Y₃BiO₆(213̄4) surface (R3̄), from the bulk band edges; ML-HSE06; valence band maximum below the vacuum level 4.54 eV
Ca₃In₂W₂N₈(010) surface (P2₁/c), from the bulk band edges; ML-r2SCAN; valence band maximum below the vacuum level 4.83 eV